ML estimates for real and hypothetical materials (not first-principles results).

We ran ML-HSE06 + SOC on Si0.5Ge0.5/Zn0.5625Cd0.4375S (substrate: Ge(110)) (remark: this method failed a lab check) and found that its ΔEc (Zn0.5625Cd0.4375S relative to Si0.5Ge0.5) is -0.2 eV. We ran ML-HSE06 + SOC on In0.6875Ga0.3125As/In0.875Ga0.125As0.6875P0.3125 (substrate: InP(001)) (remark: this method failed a lab check) and found that its ΔEc (In0.875Ga0.125As0.6875P0.3125 relative to In0.6875Ga0.3125As) is 0.1 eV. We ran ML-HSE06 + SOC on ZnS0.125Te0.875/GaAs0.625Sb0.375 (substrate: Ge(110)) (remark: this method failed a lab check) and found that its ΔEc (GaAs0.625Sb0.375 relative to ZnS0.125Te0.875) is -0.4 eV. We ran ML-HSE06 + SOC on In0.25Al0.75N/Al0.5625Ga0.4375N on GaN(0001) (remark: this method failed a lab check) and found that its ΔEc (Al0.5625Ga0.4375N relative to In0.25Al0.75N) is 0.6 eV. We ran ML-HSE06 + SOC on In0.375Ga0.625As0.4375Sb0.5625/In0.0625Al0.9375Sb (substrate: InAs(001)) (remark: this method failed a lab check) and found that its ΔEc (In0.0625Al0.9375Sb relative to In0.375Ga0.625As0.4375Sb0.5625) is 0.9 eV. When Si0.34375Ge0.65625/Si0.875Ge0.125 (substrate: GaSb(001)) is calculated with ML-HSE06 + SOC (remark: this method failed a lab check), the ΔEc (Si0.875Ge0.125 relative to Si0.34375Ge0.65625) is -0.2 eV. When In0.1875Ga0.8125As0.25Sb0.75/InAs (substrate: GaSb(001)) is calculated with ML-HSE06 + SOC (remark: this method failed a lab check), the ΔEc (InAs relative to In0.1875Ga0.8125As0.25Sb0.75) is -0.5 eV. When Si0.25Ge0.71875Sn0.03125/Al0.4375Ga0.5625As (substrate: Si0.25Ge0.75(001)) is calculated with ML-HSE06 + SOC (remark: this method failed a lab check), the ΔEc (Al0.4375Ga0.5625As relative to Si0.25Ge0.71875Sn0.03125) is 0.2 eV. We ran ML-HSE06 + SOC on GaAs0.625P0.375/In0.625Ga0.375As0.125P0.875 (substrate: GaAs(110)) (remark: this method failed a lab check) and found that its ΔEc (In0.625Ga0.375As0.125P0.875 relative to GaAs0.625P0.375) is -0.1 eV. When In0.375Ga0.625As0.875Sb0.125/In0.875Al0.125As0.625P0.375 on InP(001) is calculated with ML-HSE06 + SOC (remark: this method failed a lab check), the ΔEc (In0.875Al0.125As0.625P0.375 relative to In0.375Ga0.625As0.875Sb0.125) is 0.1 eV. We ran ML-HSE06 + SOC on Al0.5625Ga0.4375As0.875Sb0.125/GaAs0.125P0.875 (substrate: GaAs(001)) (remark: this method failed a lab check) and found that its ΔEc (GaAs0.125P0.875 relative to Al0.5625Ga0.4375As0.875Sb0.125) is -0.2 eV. We ran ML-HSE06 + SOC on Al0.9375Ga0.0625As/GaAs0.5625Sb0.4375 on GaAs(001) (remark: this method failed a lab check) and found that its ΔEc (GaAs0.5625Sb0.4375 relative to Al0.9375Ga0.0625As) is 0.1 eV. When Al0.75Ga0.25P/Al0.6875Ga0.3125As (substrate: AlP(001)) is calculated with ML-HSE06 + SOC (remark: this method failed a lab check), the ΔEc (Al0.6875Ga0.3125As relative to Al0.75Ga0.25P) is 0.1 eV. When In0.375Al0.625As/In0.875Al0.125As0.3125P0.6875 (substrate: InP(001)) is calculated with ML-HSE06 + SOC (remark: this method failed a lab check), the ΔEc (In0.875Al0.125As0.3125P0.6875 relative to In0.375Al0.625As) is -0.4 eV. We ran ML-HSE06 + SOC on Al0.0625Ga0.9375As0.4375P0.5625/AlAs0.875P0.125 (substrate: GaAs(001)) (remark: this method failed a lab check) and found that its ΔEc (AlAs0.875P0.125 relative to Al0.0625Ga0.9375As0.4375P0.5625) is -0.2 eV. When In0.625Al0.375As/Al0.6875Ga0.3125As0.3125Sb0.6875 (substrate: InAs(001)) is calculated with ML-HSE06 + SOC (remark: this method failed a lab check), the ΔEc (Al0.6875Ga0.3125As0.3125Sb0.6875 relative to In0.625Al0.375As) is 0.8 eV. When Zn0.4375Cd0.5625S/In0.25Al0.75As0.25P0.75 (substrate: InP(001)) is calculated with ML-HSE06 + SOC (remark: this method failed a lab check), the ΔEc (In0.25Al0.75As0.25P0.75 relative to Zn0.4375Cd0.5625S) is 0.3 eV. When Al0.4375Ga0.5625As/GaAs0.8125P0.1875 on Al0.9375Ga0.0625As(001) is calculated with ML-HSE06 + SOC (remark: this method failed a lab check), the ΔEc (GaAs0.8125P0.1875 relative to Al0.4375Ga0.5625As) is -0.3 eV. We ran ML-HSE06 + SOC on Zn0.3125Cd0.6875Se/AlSb on GaSb(001) (remark: this method failed a lab check) and found that its ΔEc (AlSb relative to Zn0.3125Cd0.6875Se) is 1.2 eV. When Si0.125Ge0.875/Si0.875Ge0.125 (substrate: GaAs(001)) is calculated with ML-HSE06 + SOC (remark: this method failed a lab check), the ΔEc (Si0.875Ge0.125 relative to Si0.125Ge0.875) is -0.6 eV. When Al0.625Ga0.375As/In0.0625Al0.9375As0.5P0.5 on In0.3125Ga0.6875As(001) is calculated with ML-HSE06 + SOC (remark: this method failed a lab check), the ΔEc (In0.0625Al0.9375As0.5P0.5 relative to Al0.625Ga0.375As) is -0.3 eV. We ran ML-HSE06 + SOC on Si0.0625Ge0.9375/GaAs (substrate: InP(001)) (remark: this method failed a lab check) and found that its ΔEc (GaAs relative to Si0.0625Ge0.9375) is 0.1 eV. When In0.125Ga0.875As0.25Sb0.75/InAs (substrate: GaAs(001)) is calculated with ML-HSE06 + SOC (remark: this method failed a lab check), the ΔEc (InAs relative to In0.125Ga0.875As0.25Sb0.75) is -0.7 eV. When Cd0.375Mg0.625Te/ZnTe (substrate: Hg0.5Cd0.5Te(001)) is calculated with ML-HSE06 + SOC (remark: this method failed a lab check), the ΔEc (ZnTe relative to Cd0.375Mg0.625Te) is -0.2 eV. When In0.3125Ga0.6875As/Si0.90625Ge0.09375 (substrate: GaAs(001)) is calculated with ML-HSE06 + SOC (remark: this method failed a lab check), the ΔEc (Si0.90625Ge0.09375 relative to In0.3125Ga0.6875As) is -0.3 eV. When In0.9375Al0.0625As/In0.875Ga0.125As0.6875P0.3125 (substrate: In0.8125Al0.1875As(001)) is calculated with ML-HSE06 + SOC (remark: this method failed a lab check), the ΔEc (In0.875Ga0.125As0.6875P0.3125 relative to In0.9375Al0.0625As) is 0.1 eV. When Zn0.5Cd0.5Se0.5Te0.5/In0.5625Ga0.4375Sb (substrate: In0.15Ga0.85As(001)) is calculated with ML-HSE06 + SOC (remark: this method failed a lab check), the ΔEc (In0.5625Ga0.4375Sb relative to Zn0.5Cd0.5Se0.5Te0.5) is -0.1 eV. We ran ML-HSE06 + SOC on In0.6875Al0.3125As0.875Sb0.125/In0.25Al0.75As (substrate: InP(001)) (remark: this method failed a lab check) and found that its ΔEc (In0.25Al0.75As relative to In0.6875Al0.3125As0.875Sb0.125) is 0.6 eV. When AlAs0.5Sb0.5/In0.125Al0.875As0.125Sb0.875 (substrate: In0.75Al0.25As(001)) is calculated with ML-HSE06 + SOC (remark: this method failed a lab check), the ΔEc (In0.125Al0.875As0.125Sb0.875 relative to AlAs0.5Sb0.5) is 0.2 eV. When Hg0.125Mg0.875Te/Cd0.6875Mg0.3125Te (substrate: CdTe(001)) is calculated with ML-HSE06 + SOC (remark: this method failed a lab check), the ΔEc (Cd0.6875Mg0.3125Te relative to Hg0.125Mg0.875Te) is -0.3 eV. When In0.5625Al0.25Ga0.1875As/In0.1875Al0.8125As (substrate: InP(001)) is calculated with ML-HSE06 + SOC (remark: this method failed a lab check), the ΔEc (In0.1875Al0.8125As relative to In0.5625Al0.25Ga0.1875As) is 0.5 eV. When Hg0.625Mg0.375Te/CdS0.0625Te0.9375 on CdTe(001) is calculated with ML-HSE06 + SOC (remark: this method failed a lab check), the ΔEc (CdS0.0625Te0.9375 relative to Hg0.625Mg0.375Te) is 0.3 eV.